# Machine-learning estimates for materials that may not exist

ML-r²SCAN+rVV10 run on Ni2RhS6 (space group P-31m) finished: interband imaginary permittivity ε″ at 3 eV = 12
ML-DFT (r2SCAN) run on TaFe2As (space group P42/mmc) finished: interband imaginary permittivity ε″ at 3 eV = 19